## Cs2FeSe2 in Cmce
ML-r²SCAN+rVV10 results
conduction-band effective mass: 6 mₑ

## RbTbP4O12 in P21/c
ML-r2SCAN results
mh*: 21 mₑ

## Y2Re3Si4 in P21/c, (100) surface
ML-RPBE results
DFT-RPBE adsorption energy E_ads of C: 2.3 eV

## TlHP2O7 in P2_1/c
ML-r2SCAN results
conduction-band effective mass: 0.7 mₑ

## Si0.69Mg0.31O1.69 glass
ML-r2SCAN results
remark: a learned potential made the glass
estimated electronic band gap taking tail states into account: 4.4 eV

## YAg6Al6 in Immm
ML-r2SCAN results
estimated band gap: 0.0 eV

## V3Pt/Si(001) Schottky contact
ML-r²SCAN with HSE06 band edges results
remark: this method failed a lab check
electron injection barrier: 0.5 eV

## cubic HfN(100) on an α-AlAsO4(0001) substrate
ML-r²SCAN+rVV10 with HSE06 band edges results
remark: this method failed a lab check
electron injection barrier: 0.8 eV

## AgGa3Al3 in P-1, (001) face
ML-RPBE results
DFT-RPBE adsorption energy E_ads of O: -0.3 eV

## As0.42Sb0.2Te0.27Se0.11 glass
ML-r²SCAN+rVV10 results
remark: a learned potential made the glass
mass per unit volume: 5.4 g/cc

## LaHfMn3AsO8 in P-1
ML-HSE06 results
ε∞: 4.4

## Ca3Al2O6 in I4/mmm, Ca migration by the interstitial mechanism, charge: 2, path: the easiest
ML-r²SCAN on a learned potential's paths results
migration energy: 0.7 eV

## Th3Ir2N3 in P2/m, (110) face
ML-r2SCAN results
γ_surf: 1.2 J/m2

## C8H20BiCuI5N in P-1
ML-HSE06 results
ε∞: 3.6

## Si0.08As0.17Sb0.12Se0.63 glass
an ML model of a learned potential results
density (d): 4.2 g/cc

## a-HfSiO4 with a largely disordered Ir3La overlayer
ML-r2SCAN results
remark: a learned potential made the glass; this method failed a lab check
EWF: 4.1 eV

## a-Y0.6Dy0.4O1.5/GaAs
ML-r²SCAN with hybrid band edges results
remark: a learned potential made the glass; this method failed a lab check; 4f levels left out
electron injection barrier: 1.7 eV

## Hf3Zr10Ti5N17 in I4mm
ML-r2SCAN results
formation enthalpy: -1.9 eV/atom

## In0.4375Ga0.5625As/GaSb on GaSb(001)
ML-HSE06 + SOC results
remark: this method failed a lab check
ΔEc (GaSb relative to In0.4375Ga0.5625As): 0.8 eV

## CuV2S4 in Ima2
ML-HSE06 results
estimated band gap: 0.1 eV

## SiBOxNy glass (Si:B = 81:19, O:N = 11:89)
ML-r²SCAN with HSE06's shift results
remark: a learned potential made the glass; this method failed a lab check
estimated E_Tauc: 4.5 eV

## Ca8Au2Zn in C2/m
ML-r2SCAN results
elastic shear modulus: 11 GPa

## Cs2Cd3Te6Se2 in Cm, V_Cs^0 center, Cs-rich conditions
ML-r²SCAN+rVV10 results
energy of formation: 3.7 eV

## SrCuAsS3 in Pbam
ML-r2SCAN results
estimated band gap: 1.4 eV

## heteromorphite (Pb7Sb8S19)
ML-r²SCAN+rVV10 results
conduction-band effective mass: 0.6 mₑ

## Au(001) deposited on molybdenum disilicide-structured WSi2(101)
ML-r²SCAN+rVV10 results
remark: this method failed a lab check
work of separation W_sep: 2.8 J/m2

## amorphous Mg56Si26Al18 oxide
ML-r2SCAN results
remark: a learned potential made the glass
estimated electronic band gap taking tail states into account: 4.0 eV

## ScCu4Al in Cmmm, (100) surface
ML-r2SCAN results
γ_surf: 1.7 J/m2

## Pd2LiCa3 in P4/mmm
ML-r2SCAN results
estimated band gap: 0.0 eV

## La2Mg3Zn3N6 in P2/c
ML-r2SCAN results
remark: without LO-TO splitting
highest optical phonon frequency at Γ: 629 cm⁻¹

## YC2/AlGaAs2(001) Schottky contact
ML-r²SCAN with HSE06 band edges results
remark: this method failed a lab check
electron injection barrier: 0.7 eV

## Pd2MnPb in Fm-3m
ML-r2SCAN results
estimated band gap: 0.0 eV